Estimates, from a fitted model

ML-estimated room-temperature thermal conductivity [W/(m K)]:
PdCl4 (#43) | 2.98
CeSbSe2S | 0.61
Nd3Mg0.5SiO1.05S5.95 | 1.11
TaVNi | 11.5
NaY0.51Lu0.49F4 | 3.43
Ga3Ag3Sn2Te6Se4 | 0.62
La0.89Bi0.11Cr1.9Ni2 (#139) | 3.83
HfSeS | 6.0
RbAg2I3 | 0.164
In3PO7 | 4.25
Cs2LiAlCl6 | 0.60
CuVO2 | 5.0
BaErAg2As3 | 2.77
Rb2PI2Br3 | 0.387
Rb4NaIO6 | 0.81
K3LaI6 | 0.58
LiLaF4 | 4.14
Pb7B3.2Sn0.8 (#191) | 10.9
HTaGeO5 | 2.80
Fe2GeS4 (Pnma) | 2.17
Cs2Hg2Te3 | 0.323
Ca0.93Co0.07O | 6.5
Ag2ZrSeO6 | 1.29
YbHo3O6 | 4.91
FePd0.9Be0.1 | 45.1
Te0.06Ti0.94CoSb (F-43m) | 17.1
ZnSe2O7 | 2.75
BeAl1.99Cr0.01O4 (#62) | 30.3
SrZn2As2O9F2 | 1.77
Ca4PrBi3O10 | 1.22
MgY2Si2 | 15.7
Be3P1.13Bi0.87 | 8.8